Machine-learning estimates, not calculations

θ-Al2O3 [C2/m], Ge replacing an Al atom next to a W_Al substitution by surrogate HSE06 (remark: shallow levels aren't counted) -> 0/-1 thermodynamic level below the CBM 1.51 eV
HfO2 [Pca21], Ti on Hf's site next to interstitial Cr by ML-estimated HSE06 (remark: shallow levels aren't counted) -> thermodynamic +4/+3 level above the valence band 1.44 eV